Surrogate-model predictions

1. cubic CdTe(100) with a tetragonal Ba2PbO4(001) overlayer: estimated r2SCAN+rVV10 ideal work of separation (W_sep) 0.53 J m-2